Machine-learning estimates, not calculations

{"compound": "hexagonal K3Sb (10-10)/cubic LiAlGe (110) stack", "method": "ML-predicted r2SCAN+rVV10", "work of separation [J/m²]": 0.4}
{"compound": "P63/mmc Mg(10-11) on Fm-3m ErSb(100)", "method": "ML-predicted r2SCAN+rVV10", "work of separation [J/m²]": 1.2}
{"compound": "tetragonal BaAu2O4 (112)/tetragonal SrAu2O4 (112) stack", "method": "ML-predicted r2SCAN+rVV10", "work of separation [J/m²]": 2}
{"compound": "hexagonal Zn (0001)/cubic VRh3 (111) stack", "method": "ML-predicted r2SCAN+rVV10", "work of separation [J/m²]": 3.8}
{"compound": "hexagonal NbAu2 (10-10)/cubic ScPt3 (100) stack", "method": "ML-predicted r2SCAN+rVV10", "work of separation [J/m²]": 5.5}
{"compound": "tetragonal V3B2 (100)/tetragonal Ag2BaGeS4 (110) stack", "method": "ML-predicted r2SCAN+rVV10", "remark": "this method failed a lab check: work of separation", "work of separation [J/m²]": 2.5}
{"compound": "trigonal CaZn2As2 (0001)/trigonal Tm2O2S (0001) stack", "method": "ML-predicted r2SCAN+rVV10", "work of separation [J/m²]": 0.9}
{"compound": "tetragonal CuAu (110)/orthorhombic YGe (001) stack", "method": "ML-predicted r2SCAN+rVV10", "work of separation [J/m²]": 2.5}
{"compound": "cubic TaIr3 (110)/rhombohedral NaLuS2 (10-14) stack", "method": "ML-predicted r2SCAN+rVV10", "remark": "this method failed a lab check: work of separation", "work of separation [J/m²]": 2.3}
{"compound": "Fm-3m Ir(100) on Pm-3m Ba3SnO(100)", "method": "ML-predicted r2SCAN+rVV10", "work of separation [J/m²]": 3.1}
{"compound": "cubic Fe (111)/hexagonal CaAgP (0001) stack", "method": "ML-predicted r2SCAN+rVV10", "remark": "this method failed a lab check: work of separation", "work of separation [J/m²]": 1.6}
{"compound": "cubic HfRu (110)/trigonal CaMg2Bi2 (0001) stack", "method": "ML-predicted r2SCAN+rVV10", "remark": "this method failed a lab check: work of separation", "work of separation [J/m²]": 1.8}